* triclinic Cu₆Fe₂K₂Na₁₀O₁₃ (P-1): ML-r²SCAN+U elastic constant (C12) 38 GPa
* cubic Au₁₆Cu₇Pt₆ (Fm-3m): ML-r²SCAN elastic constant (C12) 161 GPa
* monoclinic Fe₂La₂NV₂ (C2/m): ML-r²SCAN elastic constant (C12) 45 GPa
* Y9Zn8Cr3In12Pt4 (Cmmm): ML-r²SCAN elastic constant (C12) 54 GPa